Predictions of a model fitted to DFT for known or invented materials.

Calculations on amorphous Si0.48C0.25O0.08H0.19 (2.075 g/cm3) with ML-r2SCAN+rVV10 (remark: a learned potential made the glass) yield an E of 95 GPa.